crystal & space group & case & theory & remark & result \\
\hline
glassy germanium-arsenic-selenium-sulfur (16 at.% Ge, 49 at.% As, 15 at.% Se and 20 at.% S) & - & - & ML-r2SCAN+D3 & a learned potential made the glass & formation energy 0.0 eV/atom \\
scandium oxyiodide(210) surface & P2$_1$3 & - & ML-r2SCAN+D4 & - & ionization potential 6.1 eV \\
MgNiF$_5$ & P2$_1$/c & - & ML-r2SCAN+U & without LO-TO splitting & top optical phonon 663 cm⁻¹ \\
Al$_{0.375}$Ga$_{0.625}$As$_{0.9375}$P$_{0.0625}$/ZnS$_{1-x}$Te$_x$ (x = 0.75) heterojunction, coherently strained to (110)-oriented GaAs & - & - & ML-HSE06 with spin–orbit coupling & this method failed a lab check & hole barrier from the first layer into the second -0.2 eV \\
BaDy2CoS5 & P4/nmm & (201) surface, from the bulk band edges & ML-r2SCAN+U & 4f levels left out & ionization potential 5.3 eV \\
glassy Si$_{25.4}$Al$_{15.6}$O$_{28.3}$N$_{30.7}$ & - & - & ML-r2SCAN with HSE06's shift & a learned potential made the glass; this method failed a lab check & predicted Tauc gap 5.1 eV \\
Hf$_5$Sn$_3$ on AlGaN$_2$(10-10) & - & - & ML-r2SCAN with HSE06 band edges & this method failed a lab check & electron barrier 1.4 eV \\
SrNi$_3$ & R-3m & paired Sr-on-Ni and Ni-on-Sr antisites, charge: 0 & ML-DFT-r2SCAN & - & energy to exchange two nearby atoms 3.1 eV \\
CaAu$_5$ on Si(111) & - & - & ML-r2SCAN with HSE06 band edges & this method failed a lab check & electron barrier 0.6 eV \\
Cu$_3$V$_3$Te$_8$(0001) surface & R-3m & - & ML-RPBE & - & adsorption energy of C by RPBE 3.9 eV \\
Bi4Ta6Mo6S2C9 & C2/m & (001) surface & an ML model of the study of adsorption in HSE06 (starting from r2SCAN's structures) & - & adsorption energy of H by HSE06 0.2 eV \\
Al$_2$IrSe$_6$(2-1-12) surface & P-31m & - & ML-r2SCAN+D4 & - & surface energy 0.3 J/m² \\
glassy germanium-antimony-sulfur (48 at.% Ge, 20 at.% Sb and 32 at.% S) & - & - & ML-r2SCAN with HSE06's shift & a learned potential made the glass; this method failed a lab check & predicted Tauc gap 0.4 eV \\
Fm-3m BaO(100) on Fm-3m MgSe(100) & - & - & ML-r2SCAN+rVV10 with HSE06 band edges & - & valence offset (film less substrate) -1.4 eV \\
MgGa2O4 & P-3m1 & - & ML-PBEsol+U & - & static permittivity 9 \\
GaAs/Zn$_{0.75}$Mg$_{0.25}$S$_{0.4375}$Te$_{0.5625}$ heterojunction, coherently strained to (001)-oriented GaP & - & - & ML-HSE06 with spin–orbit coupling & this method failed a lab check & hole barrier from the first layer into the second 0.3 eV \\